Estimates from a network trained on simulations for materials that may not exist (not simulated directly).

hafnium oxide (10-1) [P21/c] deposited on lanthanum copper oxysulfide (001) [P4/nmm] by ML-r2SCAN+rVV10 with HSE06 band edges → valence band discontinuity ΔE_v (positive if higher in HfO2) -2.69 eV
tin dioxide (110) [P42/mnm] deposited on gallium oxide (0001) [R-3c] by ML-r2SCAN+rVV10 with HSE06 band edges → valence band discontinuity ΔE_v (positive if higher in SnO2) -1.06 eV
amorphous Hf41Si30Zr29 oxide by ML-r2SCAN+rVV10 (remark: a learned potential made the glass) → mass density (ρ) 6.08 g cm⁻³
Al0.625Ga0.375As0.6875P0.3125–indium phosphide heterointerface on a (001) Al0.5Ga0.5P substrate by ML-HSE06+SOC (remark: this method failed a lab check) → valence band discontinuity ΔE_v (positive if higher in Al0.625Ga0.375As0.6875P0.3125) -0.21 eV
Sr5Pt2O9 in P321 by ML-DFT-r2SCAN (remark: without LO-TO splitting) → ω_max(Γ) 624 cm⁻¹
Hf7TaNb23Si2C21 in P31m, trigonal by ML-DFT-r2SCAN → ħω_p 2.53 eV
KLi2SbS4 in I-42m by ML-DFT-HSE06 → predicted bandgap energy 3.25 eV
AlSi on amorphous HfO2 with 2 O/nm² between them by ML-DFT-r2SCAN (remark: a learned potential made the glass; this method failed a lab check) → WF_eff 3.55 eV
Sb3Be on amorphous HfO2 by ML-DFT-r2SCAN (remark: a learned potential made the glass; this method failed a lab check) → WF_eff 3.92 eV
Mg3La/aluminum phosphide (001) interface by ML-DFT-r2SCAN → interfacial energy per unit area (γ_int) -0.29 J/m2
Ge6S7 in Cmcm, orthorhombic by ML-GW (G0W0@r2SCAN) → predicted bandgap energy 1.77 eV
In0.0625Ga0.9375As0.0625Sb0.9375–Al0.5Ga0.5As0.9375Sb0.0625 heterointerface on a (001) InP substrate by ML-HSE06+SOC (remark: this method failed a lab check) → conduction band discontinuity ΔE_c (positive if higher in Al0.5Ga0.5As0.9375Sb0.0625) -0.10 eV
Ag2Cr3SbS8 in R-3m, rhombohedral by ML-GW (G0W0@HSE06) → predicted bandgap energy 1.05 eV
In0.5625Al0.4375As0.0625P0.9375–Hg0.5Zn0.5S0.3125Se0.6875 heterointerface on a (001) GaAs substrate by ML-HSE06+SOC (remark: this method failed a lab check) → valence band discontinuity ΔE_v (positive if higher in In0.5625Al0.4375As0.0625P0.9375) -0.09 eV
Ga2SbP in I-42d, tetragonal, P antisite on the Ga site (P_Ga) by ML-DFT-HSE06 (remark: further charges may be stable) → charge-state transition level (0/-1) referenced to the VBM 1.37 eV
Cs4Rb2W3O12 in R-3, (21-34) surface by ML-r2SCAN+rVV10 → ionization potential 5.30 eV
amorphous Al64Hf36 oxide by ML-DFT-r2SCAN (remark: a learned potential made the glass) → DC dielectric constant 12.4
crystalline Zr3AlC4 gate on amorphous hafnium oxide, interfacial oxygen 4.5 nm⁻² by ML-DFT-r2SCAN (remark: a learned potential made the glass; this method failed a lab check) → WF_eff 3.55 eV
La3Y3O10 in R-3m, rhombohedral by ML-DFT-r2SCAN (remark: without LO-TO splitting) → ω_max(Γ) 723 cm⁻¹
La2Cr4B4S3O12 in Imm2, orthorhombic by ML-DFT-r2SCAN (remark: without LO-TO splitting) → ω_max(Γ) 1431 cm⁻¹
TmNaSe2 in P3m1, trigonal, temperature: 300 by ML-DFT-r2SCAN → directionally averaged lattice thermal conductivity κ_l at room temperature for a monoisotopic composition (Peierls–Boltzmann equation, r2SCAN) 3.19 W/mK
β-Al0.75In0.25GaO3–β-Al1.5Ga0.5O3 heterointerface on a (001) β-Ga2O3 substrate by an ML model of a dielectric-dependent hybrid+SOC (remark: this method failed a lab check) → valence band discontinuity ΔE_v (positive if higher in β-Al0.75In0.25GaO3) 0.25 eV
LuGaHfO5 in P2/m, monoclinic, interstitial H atom (H_i) by an ML model of the study of a defect (r2SCAN, against HSE06's band edges) (remark: further charges may be stable) → defect formation enthalpy at mid-gap E_F under the growth conditions most favourable to the defect 0.62 eV
Na2CdSe2 in P21/c, monoclinic by ML-DFT-r2SCAN → clamped-ion permittivity ε_∞ computed with the r2SCAN functional 4.99
GaAs0.9375Sb0.0625–Cd0.6875Hg0.3125S heterointerface on a (001) InP substrate by ML-HSE06+SOC (remark: this method failed a lab check) → conduction band discontinuity ΔE_c (positive if higher in Cd0.6875Hg0.3125S) -0.42 eV
iron (110)/Sr-terminated strontium zirconate (101) by ML-r2SCAN+rVV10 (remark: this method failed a lab check) → reversible work per unit area to separate the interface into two free surfaces 1.33 J/m2
rhenium trioxide/c-BN (001) interface by ML-r2SCAN with HSE06 band edges (remark: this method failed a lab check) → Schottky barrier to the conduction band 4.28 eV
Mg8Hg3PtS12 in P1, triclinic by ML-DFT-r2SCAN → heat of formation -1.12 eV atom⁻¹
Sm6Mg2CdRu3O18 in P21/c, monoclinic by ML-DFT-r2SCAN (remark: without LO-TO splitting) → ω_max(Γ) 686 cm⁻¹
BeGe2P2 in P21 by ML-r2SCAN and r2SCAN+rVV10 → high-frequency dielectric constant 11.8
amorphous In69Al14Sn9Ga8 oxide by ML-DFT-r2SCAN (remark: a learned potential made the glass) → DC dielectric constant 14.8
FrAgO(213) slab in I4/mmm, tetragonal, from the bulk band edges by ML-r2SCAN+rVV10 → ionization potential 3.29 eV